Estimates, from a fitted model

Columns: ML-estimated elastic constant C13 [GPa]; ML-estimated thermal conductivity λ [W/(m K)]
hafnium nitride Hf5N3 120, 20.1
Si2IBr4 5.2, 0.97
sodium cadmium chloride Na2Cd3Cl8 17, 0.94
Gd0.4Ho0.6 23, 7.3
strontium rubidium chromium sulfide Sr3Rb1.88Cr0.12S7 19, 0.93
InAsS4 22, 2.06
strontium molybdenum fluoride SrMoF6 16, 1.87
Si3Ru5 180, 8.8